ML-HSE predicts that La2YZn2O6F [P3m1] has an estimated energy band gap of 4.4 eV.

ML-HSE predicts that Rb5KTi2O7 [P-1] has an estimated energy band gap of 4.8 eV.

ML-HSE gives FeIn8(SbF6)7F6 [P1] an estimated energy band gap of 3.2 eV.

ML-HSE predicts that CrNb2Se6 [I41/amd] has an estimated energy band gap of 0.0 eV.